Surrogate-model predictions

We ran ML-predicted HSE06 on As on O's site next to a vacancy of O in polar orthorhombic HfO2 (remark: shallow levels aren't counted) and found that its transition level above valence band (+3/+1) is 2.14 eV.
We ran estimated HSE06 on the nearest-neighbour pair of substitutional Na on the C site and O substituting for C in 4H-SiC (P63mc) and found that its energy gain upon Na_C(+1) + O_C(+2) → Na_C–O_C(+3) is 0.72 eV.
When the -1 state of interstitial Ag in C (diamond-cubic) is calculated with ML-predicted r2SCAN, the diffusion barrier is 5.17 eV.
We ran surrogate HSE06 on substitutional Ta on the Zr sublattice beside Sn at a Zr site in monoclinic ZrO2 (P21/c) and found that its charge-neutral pair binding energy is 0.44 eV.
When chlorine replacing a nitrogen atom next to a nitrogen interstitial in wurtzite GaN is calculated with ML-HSE06, the fixed-charge binding energy for Cl_N(+2) + N_i(+1) → Cl_N–N_i(+3) is -2.45 eV.
We ran estimated HSE06 on a Co_i interstitial beside Hf substituting for La in hexagonal La2O3 (remark: shallow levels aren't counted) and found that its energy of the +1/0 transition below the conduction band bottom is 0.8 eV.
We ran ML-HSE06 on one Li atom in an interstitial position as a nearest neighbour of Be on the Si sublattice in α-quartz SiO2 (remark: shallow levels aren't counted) and found that its location of ε(+1/0) above the valence band edge is 0.83 eV.
When interstitial Na next to interstitial Si in silicon is calculated with surrogate HSE06 (remark: shallow levels aren't counted), the location of ε(+1/0) above the valence band edge is 0.64 eV.
When the +3 state of Cl_As–V_As pair in GaAs (zinc-blende) is calculated with ML-predicted r2SCAN, the rate-limiting migration barrier is 2.32 eV.
We ran ML-estimated r2SCAN on Co atom at an interstitial site [+2] in Al2O3 (R-3c) (corundum) and found that its migration energy is 3.27 eV.
When Ba on Ga's site next to interstitial Co in β-Ga2O3 is calculated with ML-predicted HSE06 (remark: shallow levels aren't counted), the ε(+1/0) − E_V is 2.95 eV.
We ran estimated HSE06 on a complex of iron on the hafnium site and a missing oxygen atom in HfZrO4 (Pc) (an ordered alloy) (remark: shallow levels aren't counted) and found that its 0/-2 thermodynamic level (from VBM) is 4.24 eV.
We ran estimated HSE06 on Ga at a site normally held by N as a nearest neighbour of Mg substituting for B in cubic BN (remark: shallow levels aren't counted) and found that its location of ε(+4/+3) above the valence band edge is 0.16 eV.
When migration of interstitial W in GeO2 (P3121) (α-quartz, charge +6) is calculated with surrogate r2SCAN, the migration enthalpy is 1.78 eV.
We ran surrogate HSE06 on a single Ni interstitial next to the Ni interstitial in wurtzite BeO (P63mc) (remark: shallow levels aren't counted) and found that its +2/+1 ionization level above the VBM is 3.78 eV.